Machine-learning estimates, not calculations

Task: estimate the ML-predicted r2SCAN+rVV10 result for a Hf(0001) (P6_3/mmc)/ScAl3(111) (Pm-3m) junction.
Answer: work of interfacial separation 3.27 J/m2

Task: estimate the ML-predicted r2SCAN+rVV10 result for a CrSb(0001) (P6_3/mmc)/Mg(0001) (P6_3/mmc) junction.
Answer: work of interfacial separation 1.39 J/m2

Q: What does ML-predicted r2SCAN+rVV10 give for a ThSe(100) (Fm-3m)/MgAu(100) (Pm-3m) junction?
A: The work of interfacial separation is 1.64 J/m2.

Q: What does ML-predicted r2SCAN+rVV10 give for a TaSi2(10-11) (P6_422)/Cd(10-11) (P6_3/mmc) junction?
A: The work of interfacial separation is 1.84 J/m2.